orthorhombic perovskite-type SrHfO3(001) covered by Sb(0001) by ML-r2SCAN+rVV10 with HSE06 band edges => n-type SBH 2.58 eV
monoclinic Ag3KS2 (space group C2/m), nitrogen on the sulfur site by ML-HSE06 (remark: further charges may be stable) => acceptor ionization energy (−1/0) 0.92 eV
MoAl5 (space group P6322), (11-20) surface by ML-r2SCAN => vacuum work function 4.21 eV
sinoite-type Si2N2O(110) covered by W(110) by ML-r2SCAN+rVV10 with HSE06 band edges => n-type SBH 3.85 eV
TiP2S6(110) [Fdd2]/Si2CN4(100) [Aea2] heterostructure by ML-r2SCAN+rVV10 with HSE06 band edges => valence-band edge of TiP2S6 above that of Si2CN4 0.42 eV
(102) tetragonal ZnNb4B surface (space group P4/mcc) by ML-r2SCAN => E_surf 2.63 J/m²
monoclinic VAg2CsSe3S (space group C2), sulfur vacancy by ML-r2SCAN with HSE06 band edges (remark: further charges may be stable) => acceptor ionization energy (−1/0) 1.23 eV
antimonene monolayer/Pd(110) interface by ML-r2SCAN+rVV10 => energy per unit area to separate the interface into unrelaxed slabs 3.13 J/m²